Approximate values from a learned model for possibly hypothetical materials

the Al(111)/1L GeS contact was studied in ML-r2SCAN+rVV10, where its unrelaxed work of separation equals 0.6 J/m².
a Co₂Si contact to Si(110), with Au segregated at the interface was studied in ML-r2SCAN meta-GGA, where its interface energy equals 0.6 J/m².
WPt₂Zn (space group P4/mmm, no. 123) was studied in ML-r2SCAN meta-GGA, where its plasma frequency equals 5.8 eV.
Within ML-r2SCAN meta-GGA, the (10-10) surface of In5Zr8N11 (space group P-3m1) is found to have a surface energy of 1.3 J/m2.
Within ML-r2SCAN meta-GGA, crystalline V3NbC4 on amorphous HfO2 (remark: a learned potential made the glass; this method failed a lab check) is found to have an effective work function of 4.4 eV.
Within ML-r2SCAN meta-GGA, amorphous Se75Mg25 oxide (remark: a learned potential made the glass) is found to have a formation energy of -1.8 eV/atom.
Within ML-r2SCAN meta-GGA, YAg on AlGaN2(000-1) is found to have an interface energy of 0.1 J/m².
The (011) surface of AuYIrO3 (space group Cmcm) was studied in ML-r2SCAN meta-GGA, where its surface energy equals 1.0 J/m2.
the NiSi₂(110)/1L GaTe contact was studied in ML-r2SCAN+rVV10, where its unrelaxed work of separation equals 0.3 J/m².
HfGeBr₆ (space group R3, no. 146) was studied in ML-r2SCAN meta-GGA, where its predicted band gap equals 3.1 eV.
Within ML-r2SCAN meta-GGA, the (201) surface plane of Sc₅Mg₂Zn₄ (space group Pbam, no. 55) is found to have a surface energy of 1.3 J/m2.
BaMn2Si2O7 (space group C2/c) was studied in ML-r2SCAN+U, where its shear modulus equals 33 GPa.
Within ML-r2SCAN with hybrid band edges, the Ti₀.₆Ta₀.₄O₂.₂/GaAs interface (remark: a learned potential made the glass; this method failed a lab check) is found to have an electron barrier of 0.8 eV.
Within ML-r2SCAN meta-GGA, LiBe₂₉Si₇N₂₉ (space group P-43m, no. 215) is found to have a hole mass of 1.4 m_e.
Within ML-r2SCAN meta-GGA, amorphous SiO2/HfO2 with an oxide layer of 50% Ba and 50% Ca (remark: a learned potential made the glass; this method failed a lab check; the HfO2 is largely crystalline) is found to have a threshold shift of -1.18 V.
the a-SiO₂/a-HfO₂ heterostructure with a ternary oxide interlayer of 50 cation% Eu and 50 cation% Y was studied in ML-r2SCAN meta-GGA (remark: a learned potential made the glass; this method failed a lab check; the HfO2 is largely crystalline), where its threshold shift equals -0.42 V.